Learned estimates of DFT results for real and hypothetical materials

ML-r2SCAN+rVV10 predicts that a-As41Ge19Se40 (remark: a learned potential made the glass) has a formation energy of 0.0 eV/atom.

ML-r2SCAN+rVV10 gives amorphous Ca75Zr25 oxide (remark: a learned potential made the glass) a formation energy of -3.3 eV/atom.